Surrogate-model predictions

P63/mmc Hf(10-10) on Fm-3m NdS(100)
functional: surrogate r2SCAN+rVV10
W_sep: 1.82 J m⁻²

Pnma NiGe (101)/I4/mmm Ba2ZrS4 (110) stack
functional: surrogate r2SCAN+rVV10
remark: this method failed a lab check: work of separation
W_sep: 1.28 J m⁻²

Fm-3m Ag (110)/Fm-3m SrF2 (110) stack
functional: surrogate r2SCAN+rVV10
remark: this method failed a lab check: work of separation
W_sep: 0.69 J m⁻²

Fm-3m PtSn2(111) on Pnma Sb2S3(100)
functional: surrogate r2SCAN+rVV10
remark: this method failed a lab check: work of separation
W_sep: 0.37 J m⁻²

I4mm BaSrTi2O6 (100) [perovskite (110)]/Pnma CaSnO3 (001) stack
functional: surrogate r2SCAN+rVV10
W_sep: 2.75 J m⁻²

C2/m AlNbO4 (001)/Fm-3m NaCl (100) stack
functional: surrogate r2SCAN+rVV10
W_sep: 0.34 J m⁻²

P63mc CdS (10-10)/R-3m RbDyS2 (0001) stack
functional: surrogate r2SCAN+rVV10
W_sep: 0.33 J m⁻²

Pm-3m Cu3Au(111) on P63mc BeO(0001)B
functional: surrogate r2SCAN+rVV10
remark: this method failed a lab check: work of separation
W_sep: 1.16 J m⁻²

Pnma PtSi (100)/Pm-3m Ni3Si (100) stack
functional: surrogate r2SCAN+rVV10
W_sep: 4.26 J m⁻²

Pm-3n W (110)/R-3c GaF3 (10-14) stack
functional: surrogate r2SCAN+rVV10
remark: this method failed a lab check: work of separation
W_sep: 2.08 J m⁻²

Im-3m V(100) on P63/mmc Be(10-11)
functional: surrogate r2SCAN+rVV10
W_sep: 3.53 J m⁻²

I41md TaAs (001)/R-3m RbLaO2 (10-14) stack
functional: surrogate r2SCAN+rVV10
remark: this method failed a lab check: work of separation
W_sep: 1.26 J m⁻²

I4/mmm TiAl3 (001)/Ibam Ti6Ge5 (010) stack
functional: surrogate r2SCAN+rVV10
W_sep: 3.38 J m⁻²

Fm-3m CeO2 (111)/Pbcn AlTaO4 (010) stack
functional: surrogate r2SCAN+rVV10
W_sep: 1.13 J m⁻²

I41/amd YSi2 (001)/Pm-3m LaCd (110) stack
functional: surrogate r2SCAN+rVV10
W_sep: 2.17 J m⁻²

P42/n Nb3Si (100)/P-421c Pd4Se (001) stack
functional: surrogate r2SCAN+rVV10
W_sep: 4.86 J m⁻²

Fm-3m Ag (100)/P42/mnm MgF2 (110) stack
functional: surrogate r2SCAN+rVV10
remark: this method failed a lab check: work of separation
W_sep: 0.47 J m⁻²

P42/nmc HfO2 (001)/I4/mmm Sr2ZnN2 (001) stack
functional: surrogate r2SCAN+rVV10
W_sep: 0.81 J m⁻²

Pnma Ni2Si (001)/Pnma Sr3SiO (100) stack
functional: surrogate r2SCAN+rVV10
remark: this method failed a lab check: work of separation
W_sep: 1.9 J m⁻²

I4/mmm Pt2Si (101)/Fd-3m PrMg2 (111) stack
functional: surrogate r2SCAN+rVV10
W_sep: 3.18 J m⁻²

Fe (110)–B-terminated Ta2B (001) (CuAl2 structure) interface
functional: surrogate r2SCAN+rVV10
remark: this method has passed no lab check, and failed one on pairs that react
W_sep: 4.94 J m⁻²

Fm-3m Pt (111)/P21/c NdSe2 (10-2) stack
functional: surrogate r2SCAN+rVV10
remark: this method failed a lab check: work of separation
W_sep: 2.13 J m⁻²

P4/mmm NbRu(111) on P2/c YTaO4(001)
functional: surrogate r2SCAN+rVV10
remark: this method failed a lab check: work of separation
W_sep: 2.33 J m⁻²

Fm-3m ErSb(100) on Fd-3m Ti2C(100)
functional: surrogate r2SCAN+rVV10
W_sep: 2.25 J m⁻²

P63/mmc Ho(10-11) on Fd-3m TiW(110) [bcc (110)]
functional: surrogate r2SCAN+rVV10
W_sep: 3.2 J m⁻²

P4/mmm CoPt (001)/Pnma LaFeO3 (100) stack
functional: surrogate r2SCAN+rVV10
remark: this method failed a lab check: work of separation
W_sep: 1.97 J m⁻²

P-6m2 TaN (11-20)/I-42d AgGaSe2 (103) stack
functional: surrogate r2SCAN+rVV10
remark: this method failed a lab check: work of separation
W_sep: 1.93 J m⁻²

I4/mcm Zr2Si (101)/P63/mmc PtSb (10-11) stack
functional: surrogate r2SCAN+rVV10
W_sep: 3.39 J m⁻²

P63/mmc Ti2GaC (0001)/Pm-3m PdCu3 (110) stack
functional: surrogate r2SCAN+rVV10
W_sep: 4.25 J m⁻²

I4/mcm Pt3Ge(112) on F-43m ZnSe(110)
functional: surrogate r2SCAN+rVV10
remark: this method failed a lab check: work of separation
W_sep: 1.14 J m⁻²

R-3m RbLaO2(0001) on I-42d CuInTe2(001)
functional: surrogate r2SCAN+rVV10
W_sep: 0.45 J m⁻²

Fm-3m Ag (100)/Cmcm BaPd (111) stack
functional: surrogate r2SCAN+rVV10
W_sep: 1.5 J m⁻²